Machine-learning estimates, not calculations

monoclinic HfO2, Lu_Hf-P_O pair | ML-predicted HSE06 | binding energy with pair and constituents neutral: 2.57 eV
beta-Si3N4, Sn_Si-Be_i complex | estimated HSE06 | pair binding energy (Sn_Si(0) + Be_i(0) → Sn_Si–Be_i(0)): 2.11 eV
diamond-cubic Ge (Fd-3m), first-neighbour pair formed by Si substituting for Ge and one Cr atom in an interstitial position | ML-predicted HSE06 | binding energy, neutral complex from neutral partners: 0.11 eV
β-Ga2O3, substitutional Na on the Ga sublattice beside a Ca atom occupying a Ga site | ML-estimated HSE06 | binding energy (positive if they attract) (Ca_Ga(0) + Na_Ga(+1) → Ca_Ga–Na_Ga(+1)): 1.1 eV
antiferrodistortive SrTiO3, Li on the Ti sublattice and the O vacancy on neighbouring sites | estimated HSE06 | neutral-state association energy: 5.77 eV
sinoite (Si2N2O), nearest-neighbor pair of a Te_N substitution and a Ba_Si substitution | estimated HSE06 | pair binding energy (Ba_Si(0) + Te_N(+1) → Ba_Si–Te_N(+1)): 2.45 eV
zircon, ZrSiO4, Al_Zr-Zn_Si pair | ML-estimated HSE06 | charge-conserving binding energy for Al_Zr(0) + Zn_Si(+1) → Al_Zr–Zn_Si(+1): 1.01 eV
hafnon, HfSiO4, O monovacancy adjacent to a single O vacancy | ML-estimated HSE06 | reaction energy gain for v_O(0) + v_O(0) → v_O–v_O(0): 0.29 eV
BN (F-43m), As_B-O_N pair | estimated HSE06 | binding energy associated with As_B(0) + O_N(+1) → As_B–O_N(+1): 1.64 eV
monoclinic ZrO2, first-neighbour pair formed by one As atom in place of a host O atom and the B-on-Zr substitution | ML-predicted HSE06 | reaction energy gain for As_O(+7) + B_Zr(-1) → As_O–B_Zr(+6): 4.46 eV
bulk 2H-MoS2, Al occupying one Mo site and a single Te atom replacing S side by side | ML-HSE06 | E_B (neutral): 0.6 eV
HfZrO4 (Pc), nearest-neighbor pair of lanthanum on the zirconium site and substitutional arsenic on the oxygen sublattice, an ordered alloy | ML-estimated HSE06 | defect-pair binding energy for As_O(+3) + La_Zr(-1) → As_O–La_Zr(+2): 0.95 eV
B4 ZnO, vacancy of Zn next to interstitial Cr | ML-predicted HSE06 | defect-pair binding energy for v_Zn(-2) + Cr_i(+2) → v_Zn–Cr_i(0): 4.34 eV
2H-WS2 (P63/mmc), complex of a Se_S substitution and a Cu atom at an interstitial site | estimated HSE06 | binding energy of the -1 complex: 0.04 eV
alpha-GaN, Mn on Ga's site next to interstitial Cu | ML-HSE06 | complex binding energy for total charge +1: 0.84 eV
InGaZnO4 (P2/m), substitutional Al on the Ga site directly beside Mg at a site normally held by In, an ordered alloy | surrogate HSE06 | binding energy for Al_Ga(0) + Mg_In(0) → Al_Ga–Mg_In(0): -0.01 eV
2H-WSe2 (P63/mmc), Ge_W substitutional defect directly beside the W monovacancy | ML-HSE06 | binding energy (positive if they attract) (Ge_W(-1) + v_W(0) → Ge_W–v_W(-1)): 0.68 eV
zinc-blende ZnS, complex of titanium at a zinc site and titanium in place of one zinc atom | estimated HSE06 | defect-pair binding energy for Ti_Zn(0) + Ti_Zn(0) → Ti_Zn–Ti_Zn(0): 0.29 eV
CuAu-I ordered InGaAs2 (P-4m2), Mo_In-W_In pair, an ordered alloy | surrogate HSE06 | stabilization energy of the pair in Mo_In(+1) + W_In(+1) → Mo_In–W_In(+2): -0.11 eV
4H-SiC (P63mc), substitutional Mg on the C site with a single S atom replacing C as its nearest neighbour | estimated HSE06 | binding energy (positive if they attract) (Fermi level at mid-gap): 1.52 eV
MgO (Fm-3m), complex of C at an interstitial site and Ga substituting for Mg at nearest-neighbour separation | ML-estimated HSE06 | binding energy (positive if they attract) (Ga_Mg(+1) + C_i(+2) → Ga_Mg–C_i(+3)): -0.46 eV
θ-Al2O3 (C2/m), F_i interstitial beside Al substituting for O | surrogate HSE06 | pair binding energy (Al_O(0) + F_i(-1) → Al_O–F_i(-1)): 1.24 eV
anatase (TiO2), substitutional P on the O sublattice next to a Co interstitial | ML-HSE06 | binding energy with pair and constituents neutral: 1.67 eV
wurtzite AlN, Mg substituting for Al next to an extra, interstitial N atom | ML-HSE06 | neutral complex dissociation energy: 2.57 eV
α-quartz SiO2, As on the O site paired with a Be atom at an interstitial site | ML-predicted HSE06 | binding energy (positive if they attract) (As_O(0) + Be_i(+2) → As_O–Be_i(+2)): 0.96 eV
tetragonal rutile SnO2, Te substituting for O beside Nb at a Sn site | surrogate HSE06 | binding energy for all-neutral constituents: 0.29 eV
silicon, complex of silver in place of one silicon atom and boron at a silicon site | ML-estimated HSE06 | neutral-state association energy: 0.8 eV
zinc-blende GaSb, Br on Sb's site next to Sn on Ga's site | surrogate HSE06 | binding energy in the neutral charge state: 0.44 eV
3C-GaP, complex of a single In atom replacing Ga and an interstitial Na atom at nearest-neighbour separation | ML-HSE06 | binding energy (positive if they attract) (In_Ga(0) + Na_i(+1) → In_Ga–Na_i(+1)): 0.08 eV
zinc-blende GaAs, single Si atom replacing As directly beside substitutional Se on the As site | ML-estimated HSE06 | fixed-charge binding energy for Se_As(+1) + Si_As(-1) → Se_As–Si_As(0): 0.28 eV
rutile GeO2, Al at a site normally held by Ge and substitutional Cl on the O site side by side | estimated HSE06 | binding energy (Fermi level at mid-gap): 0.66 eV
zinc-blende InP, Fe_In-Hf_In complex | ML-estimated HSE06 | binding energy for E_F pinned at the valence band's top: 0.06 eV